Estimated by a model fitted to DFT

## orthorhombic Ru$_{4}$Si$_{3}$ (001)/loellingite FeAs$_{2}$ (010) junction
ML-r²SCAN+rVV10 results
remark: this method failed a lab check: work of separation
work of separation: 2.66 J/m²

## orthorhombic FeSe$_{2}$ (010)/hexagonal BN (0001) junction
ML-r²SCAN+rVV10 results
work of separation: 0.29 J/m²

## cubic ZrB$_{12}$ (100)/tetragonal CoPt (100) junction
ML-r²SCAN+rVV10 results
work of separation: 4.87 J/m²

## β-Co (100)/4H-CdBr$_{2}$ (0001) [4H polytype] junction
ML-r²SCAN+rVV10 results
remark: this method failed a lab check: work of separation
work of separation: 0.42 J/m²